Within ML-r2SCAN+rVV10, the AgTaH6 (102) surface (P42/mcm) is found to have an ionization energy of 5.87 eV.
Within ML-r²SCAN, the La2Mg2Te5 (100) surface (Pnma) is found to have an ionization energy of 5.32 eV.
Within ML-r²SCAN, the (100) surface of Ca2Sb2O5 (P21/m) is found to have an ionization energy of 5.42 eV.
the GeP2N4 (110) surface (Pna21) was studied in ML-r2SCAN+rVV10, where its ionization energy equals 5.86 eV.